ML-r²SCAN predicts that Ru₃Ag on a-SiO₂ (remark: a learned potential made the glass; this method failed a lab check) has an effective gate work function φm,eff of 4.00 eV.

an ML model of a learned potential predicts that SiO₂–La₂O₃–Ta₂O₅ glass (83 mol% SiO₂, 11.1 mol% La₂O₃, 5.8 mol% Ta₂O₅) has a specific mass of 3.51 g/cm³.

ML-r²SCAN gives RbSn₃As₃ in #62 a high-frequency dielectric constant of 11.1.

ML-HSE gives the (0 1 1) surface of CaO₂ (calcium dioxide) in #61 (from the bulk band edges) an IP of 5.34 eV.

ML-HSE06 + SOC gives In0.4375Al0.0625Ga0.5P/Si0.3125Ge0.6875 on Ge0.9375Sn0.0625(001) (remark: this method failed a lab check) a CBM of Si₀.₃₁₂₅Ge₀.₆₈₇₅ relative to In₀.₄₃₇₅Al₀.₀₆₂₅Ga₀.₅P of -0.34 eV.

ML-r2SCAN+rVV10 gives the Bi₂O₃(010)–Pt(001) interface (remark: this method failed a lab check) a work of separation (WoS) of 1.17 J m⁻².

ML-DD-RSH-CAM predicts that a Te(Ba) center in CdBaTe₂ in #8 (remark: further charges may be stable) has a (+1/0) thermodynamic transition level above the valence band edge of 0.60 eV.

ML-r2SCAN+rVV10, quasi-harmonic to first order gives TmAu₄ in #87 a direction-averaged linear expansion coefficient αL(300 K) computed with the r2SCAN functional of 14.7 10⁻⁶/K.

ML-HSE06 + SOC predicts that the interface of Al₀.₂₅Ga₀.₇₅As₀.₃₇₅P₀.₆₂₅ with InGaP (43.75% In), (001) orientation, at the in-plane lattice constant of GaP (remark: this method failed a lab check) has a CBM of In₀.₄₃₇₅Ga₀.₅₆₂₅P relative to Al₀.₂₅Ga₀.₇₅As₀.₃₇₅P₀.₆₂₅ of 0.00 eV.

ML-r²SCAN gives the (031) surface of ZrYMo in Imma an electron work function of 3.14 eV.

ML-HSE gives Ge₃₃Si₄Sb₇Te₅₆ glass (at.%) (remark: a learned potential made the glass) a predicted bandgap without tail states of 1.27 eV.

ML-r²SCAN predicts that CoNi₃Be₅ in #65 has a modulus of rigidity (G) of 126 GPa.

ML-r2SCAN+D3 predicts that As₄₅Te₁₂S₄₃ glass (at.%) (remark: a learned potential made the glass) has a predicted bandgap without tail states of 1.64 eV.

ML-r2SCAN+rVV10 predicts that amorphous Ge59As27Te14 (remark: a learned potential made the glass) has an E of 50.6 GPa.

ML-RPBE predicts that the (0 0 1) surface of CeCu₅Sn in #62 has a RPBE adsorption energy of CO of -0.98 eV.

ML-r²SCAN gives In₂AlF₉ in #150 an effective mass (holes) of 7.5 m₀.

ML-r²SCAN gives MgGa₂SiN₄ in #121 an electronic dielectric permittivity εel (r2SCAN meta-GGA) of 4.75.

ML-r²SCAN gives La₃IrS in #62 a formation energy of -1.36 eV/atom.

an ML model of the study of adsorption in HSE06+D4 (starting from r2SCAN+rVV10's structures) gives the (11-1) surface of Ag2ZnSnTe2Se2 in C2 a ΔE_ads(CO) at the HSE06-D4 level of -0.40 eV.

ML-r2SCAN+rVV10 gives HfO₂–Sc₂O₃–TeO₂–PbO glass (66.7 mol% HfO₂, 21.2 mol% Sc₂O₃, 7.3 mol% TeO₂, 4.8 mol% PbO) (remark: a learned potential made the glass) an E of 129 GPa.

ML-r2SCAN+rVV10 predicts that Tb₅BSe₄ in #87 has a modulus of rigidity (G) of 55 GPa.

ML-r2SCAN+rVV10 predicts that bilayer Re3Se4Cl (remark: this method failed a lab check) has an interlayer separation energy of 0.339 J m⁻².

ML-HSE predicts that Na₃InAs₂ in #15 has a predicted E_gap of 0.99 eV.

ML-r2SCAN+rVV10 gives Ta₂S₅ in #6 a free-carrier plasma frequency of 0.94 eV.